Predictions of a model fitted to DFT for known or invented materials.

ML-DFT-r2SCAN run on cobalt scandium aluminum oxide (CoSc6AlO12) (space group R-3) finished: effective mass of holes = 10.3 m₀
ML-r2SCAN with HSE06 band edges run on YBiCu2O2S2 (space group P4mm), interstitial H, in the growth that favours it most (remark: further charges may be stable) finished: formation energy ΔEf with the Fermi level at the center of the bandgap = 1.45 eV